Surrogate-model predictions (not first-principles results).

ML-r²SCAN+rVV10 shifted to the HSE06 gap predicts that monoclinic Mn$_5$H$_6$N$_4$OS in C2/c, #15 has a Δn (long-wavelength limit) of 0.15.
ML-r²SCAN+rVV10 shifted to the HSE06 gap predicts that Na7Al2Sb5 in P21/m has a Δn (long-wavelength limit) of 0.4.
ML-r²SCAN shifted to the HSE06 gap gives TlCo3O6 in P63 a Δn (long-wavelength limit) of 0.13.
ML-r²SCAN shifted to the HSE06 gap gives orthorhombic Ca$_2$In$_2$CuAgS$_8$ in Imm2, #44 a Δn (long-wavelength limit) of 0.6.
ML-r²SCAN+U shifted to the HSE06 gap predicts that triclinic MoZnGd$_2$O$_6$ in P$\bar{1}$, #2 has a Δn (long-wavelength limit) of 0.10.
ML-r²SCAN+rVV10 shifted to the HSE06 gap predicts that triclinic C$_{26}$H$_{38}$CuBi$_4$O$_8$ in P1, #1 has a Δn (long-wavelength limit) of 0.08.
ML-r²SCAN shifted to the HSE06 gap gives tetragonal Ga$_2$ZnNa$_2$Cs$_2$S$_6$ in I$\bar{4}$, #82 a Δn (long-wavelength limit) of 0.05.
ML-r²SCAN+rVV10 shifted to the HSE06 gap predicts that Sr4SbCl5 in C2/m has a Δn (long-wavelength limit) of 0.10.
ML-r²SCAN shifted to the HSE06 gap predicts that NaBiZn2F8 in I422 has a Δn (long-wavelength limit) of 0.011.
ML-r²SCAN+U shifted to the HSE06 gap gives rhombohedral Ca$_3$B$_7$O$_{13}$F in R3c, #161 a Δn (long-wavelength limit) of 0.023.
ML-r²SCAN+U+rVV10 shifted to the HSE06 gap gives triclinic Np$_2$ZrF$_6$ in P$\bar{1}$, #2 a Δn (long-wavelength limit) of 0.5.
ML-r²SCAN shifted to the HSE06 gap gives monoclinic IrNa$_2$Ag$_2$O$_4$ in P2$_1$/c, #14 a Δn (long-wavelength limit) of 0.3.
ML-r²SCAN shifted to the HSE06 gap gives orthorhombic RuGe$_2$O$_5$ in Pbcn, #60 a Δn (long-wavelength limit) of 0.15.
ML-r²SCAN shifted to the HSE06 gap predicts that trigonal CrPbAgCl$_6$ in P312, #149 has a Δn (long-wavelength limit) of 0.04.
ML-r²SCAN+rVV10 shifted to the HSE06 gap gives triclinic C$_{15}$K$_{19}$NO$_5$ in P$\bar{1}$, #2 a Δn (long-wavelength limit) of 0.16.
ML-r²SCAN+rVV10 shifted to the HSE06 gap gives Ra2CdO2Br2 in C2/m a Δn (long-wavelength limit) of 0.05.
ML-r²SCAN+U shifted to the HSE06 gap gives monoclinic ordered Cd$_{0.5}$Mg$_{0.5}$F$_2$ in C2/c, #15 a Δn (long-wavelength limit) of 0.015.
ML-r²SCAN+rVV10 shifted to the HSE06 gap predicts that monoclinic CaB$_5$O$_8$(OH)·H$_2$O in P2$_1$/c, #14 has a Δn (long-wavelength limit) of 0.05.
ML-r²SCAN shifted to the HSE06 gap gives trigonal ZrAl$_2$Sr$_3$O$_8$ in P$\bar{3}$m1, #164 a Δn (long-wavelength limit) of 0.05.
ML-r²SCAN shifted to the HSE06 gap + SOC gives orthorhombic HgErNa$_3$Br$_8$ in Pmm2, #25 a Δn (long-wavelength limit) of 0.04.
ML-r²SCAN shifted to the HSE06 gap gives triclinic Gd$_2$BBr$_2$O$_3$F in P$\bar{1}$, #2 a Δn (long-wavelength limit) of 0.06.
ML-r²SCAN+U shifted to the HSE06 gap predicts that monoclinic Cr$_3$BiP$_4$O$_{16}$ in P2$_1$/c, #14 has a Δn (long-wavelength limit) of 0.05.
ML-r²SCAN+rVV10 shifted to the HSE06 gap predicts that rhombohedral Ra$_2$PF in R$\bar{3}$m, #166 has a Δn (long-wavelength limit) of 0.07.
ML-r²SCAN shifted to the HSE06 gap gives Rb4As2O7 in C2/c a Δn (long-wavelength limit) of 0.018.
ML-r²SCAN shifted to the HSE06 gap predicts that monoclinic Tc$_2$PuSr$_3$N$_8$ in P2/m, #10 has a Δn (long-wavelength limit) of 0.27.
ML-r²SCAN shifted to the HSE06 gap predicts that triclinic BaKS$_2$O$_8$ in P$\bar{1}$, #2 has a Δn (long-wavelength limit) of 0.19.
ML-r²SCAN+U shifted to the HSE06 gap gives triclinic MnZn$_3$Sb$_2$P$_6$O$_{24}$ in P1, #1 a Δn (long-wavelength limit) of 0.06.
ML-r²SCAN+U+rVV10 shifted to the HSE06 gap predicts that trigonal Tc$_2$CoO$_8$ in P$\bar{3}$m1, #164 has a Δn (long-wavelength limit) of 0.03.
ML-r²SCAN shifted to the HSE06 gap gives orthorhombic ordered Cs$_{1.5}$K$_{0.5}$HfO$_3$ in Ama2, #40 a Δn (long-wavelength limit) of 0.03.
ML-r²SCAN shifted to the HSE06 gap gives Li4(H3PO4)(HSO4)2(SO4) in P1 a Δn (long-wavelength limit) of 0.03.
ML-r²SCAN shifted to the HSE06 gap gives LuZnPO in R-3m a Δn (long-wavelength limit) of 0.05.
ML-r²SCAN+rVV10 shifted to the HSE06 gap gives Si3BP5 in Pnma a Δn (long-wavelength limit) of 0.15.